Rough figures, taken from calculations and perturbed at random

w-AlN, Ti at the Al position
functional: approximate HSE06
transition level above valence band (+1/0): 3.58 eV

MgO (space group Fm-3m), defect pair of B at the Mg position and the H interstitial
functional: approximate HSE06
remark: at or just beyond a band edge in HSE06
transition level above valence band (0/-2): 6.13 eV

alpha-Al2O3 (space group R-3c), defect pair of N at the O position and the Cu interstitial
functional: approximate HSE06
transition level above valence band (+2/+1): 1.3 eV

diamond (C), defect pair of As on a lattice site and S on a lattice site
functional: approximate HSE06
remark: As_C–S_C(0) has rearranged away from the named sites; the host may rearrange around As_C–S_C(0); As_C–S_C(-1) has rearranged away from the named sites; the host may rearrange around As_C–S_C(-1)
transition level above valence band (0/-1): 3.13 eV

α-quartz SiO2, defect pair of F at the O position and P at the Si position
functional: approximate HSE06
binding energy (positive if they attract) (F_O(-1) + P_Si(+1) → F_O–P_Si(0)): 2.79 eV

α-GaN, defect pair of Ca at the Ga position and Zn at the Ga position
functional: approximate HSE06
remark: the host may rearrange around Ca_Ga–Zn_Ga(+1)
transition level above valence band (+1/-1): 0.42 eV

bixbyite In2O3 (space group Ia-3), defect pair of Zr at the In position and Zr at the In position
functional: approximate HSE06
binding energy (positive if they attract) (between neutral defects): 0.03 eV

A-La2O3, defect pair of Hf at the La position and Y at the La position
functional: approximate HSE06
remark: a level of Hf_La(0) may be missing
binding energy (positive if they attract) (between neutral defects): -0.02 eV

HfZrO4 (space group Pc), defect pair of La at the Hf position and Y at the Zr position, ordered alloy structure
functional: approximate HSE06
binding energy (positive if they attract) (between neutral defects): 0.78 eV

beta-Ga2O3, defect pair of S at the O position and interstitial Ga
functional: approximate HSE06
remark: S_O–Ga_i(+5) may not be converged
binding energy (positive if they attract) (S_O(+2) + Ga_i(+3) → S_O–Ga_i(+5)): -0.99 eV

hexagonal BN, interstitial Ca diffusion, +2 charge state
functional: approximate HSE06
migration barrier (within the (0 0 1) plane): 0.51 eV

diamond cubic Si, defect pair of Pt on a lattice site and interstitial Si
functional: approximate HSE06
remark: Pt_Si–Si_i(+1) has rearranged away from the named sites
binding energy (positive if they attract) (Pt_Si(0) + Si_i(+1) → Pt_Si–Si_i(+1)): 3.21 eV

ferroelectric orthorhombic HfO2, defect pair of La at the Hf position and Ta at the Hf position
functional: approximate HSE06
transition level above valence band (+1/0): 0.48 eV

bulk 2H-MoS2, interstitial Ag diffusion, +1 charge state
functional: approximate r2SCAN
migration barrier (within the (0 0 1) plane): 0.45 eV

tetragonal SrTiO3, defect pair of a vacant Sr site and the H interstitial
functional: approximate HSE06
remark: sensitive to the host's soft mode; the perfect host can distort, which the reference lacks; the host may rearrange around v_Sr(0)
binding energy (positive if they attract) (between neutral defects): 3.41 eV

cubic Y2O3 (space group Ia-3), vacancy of O next to a vacancy of Y
functional: approximate HSE06
remark: the host may rearrange around v_O–v_Y(+3); the host may rearrange around v_O–v_Y(+2)
transition level above valence band (+3/+2): 0.77 eV

zinc blende InP (space group F-43m), defect pair of C at the P position and Mg at the In position
functional: approximate HSE06
binding energy (positive if they attract) (between neutral defects): 0.22 eV

zinc blende ZnS, interstitial Ag diffusion, +1 charge state
functional: approximate HSE06
migration barrier (in all three dimensions): 0.61 eV

fluorite-type CaF2, interstitial Mg diffusion, +2 charge state
functional: approximate HSE06
migration barrier (in all three dimensions): 1.87 eV

B4 ZnO, defect pair of In at the Zn position and In at the Zn position
functional: approximate HSE06
binding energy (positive if they attract) (between neutral defects): -0.6 eV

bixbyite Sc2O3, defect pair of N at the O position and N at the O position
functional: approximate HSE06
transition level above valence band (+3/+2): 2.31 eV

beta-Si3N4 (space group P63/m), Ge on Si's site next to Mg on Si's site
functional: approximate HSE06
binding energy (positive if they attract) (between neutral defects): 0.21 eV

InGaZnO4 (space group P2/m), W on In's site next to interstitial O, an ordered alloy
functional: approximate HSE06
remark: W_In(+3) may not be converged
binding energy (positive if they attract) (W_In(+3) + O_i(0) → W_In–O_i(+3)): 0.7 eV

4H-SiC (space group P63mc), Be on Si's site next to interstitial F
functional: approximate HSE06
remark: the host may rearrange around Be_Si–F_i(+1); Be_Si–F_i can rearrange into a lower defect
transition level above valence band (+1/0): -0.21 eV

diamond-cubic Ge, defect pair of Sn on a lattice site and the H interstitial
functional: approximate HSE06
binding energy (positive if they attract) (Fermi level at mid-gap): 0.39 eV

zinc blende AlAs, Al-vacancy-assisted migration of Al-site Be, -4 charge state
functional: approximate r2SCAN
remark: The guest and the vacancy have formal charges of one sign, so they may repel, and be kept together only by the definition
migration barrier (in all three dimensions): 1.61 eV